Machine-learning estimates for known or invented materials.

ML-r²SCAN+rVV10 run on NiNH glass (atomic ratio Ni:N:H = 23:36:41, ρ = 2.089 g/cm³) (remark: a learned potential made the glass) finished: formation energy E_f = -0.08 eV per atom
ML-r²SCAN+rVV10 run on amorphous Sb30Ge17Sn12Te41 (remark: a learned potential made the glass) finished: formation energy E_f = 0.02 eV per atom